Estimated by a model fitted to DFT

{"compound": "HfO2", "space_group": "Pca21", "system": "Cr atom at an interstitial site beside Si at a Hf site", "method": "estimated HSE06", "neutral binding energy [eV]": 1.27}
{"compound": "3C-SiC", "system": "P_Si-Li_i pair", "method": "surrogate HSE06", "binding energy for E_F pinned at the valence band's top [eV]": -0.53}